crystal, method, electron Schottky barrier [eV]
KMgF3 (110) covered by CuAu (101), ML-r2SCAN+rVV10 with HSE06 band edges, 3.86
zinc blende-type BN (110) covered by CoAl (110), ML-r2SCAN+rVV10 with HSE06 band edges, 3.08
Li3PO4 (110) covered by Bi (0001), ML-r2SCAN+rVV10 with HSE06 band edges, 5.10
CaO (001) covered by Au (001), ML-r2SCAN+rVV10 with HSE06 band edges, 3.43